Estimates for ideal, clean interfaces

## CdSiAs2(110) covered by MoSi2(001)
ML-r2SCAN+rVV10 results
remark: this method failed a lab check: work of separation
interface separation energy: 1.36 J/m²